Task: estimate the ML-DFT-r2SCAN result for Co5Ni3 (Cmmm, No. 65).
Answer: degree of transport spin polarisation 61 %

Q: What does ML-DFT-r2SCAN give for Li8Fe7Si10 (Cmmm, No. 65)?
A: The degree of transport spin polarisation is 22 %.